# Properties predicted by machine learning for real and hypothetical materials (not simulated directly)

* bilayer CoNiS4: ML-r2SCAN+rVV10 (remark: this method failed a lab check) ideal work of separation 0.791 J/m²
* bilayer VNi2Te3: ML-r2SCAN+rVV10 (remark: this method failed a lab check) ideal work of separation 0.357 J/m²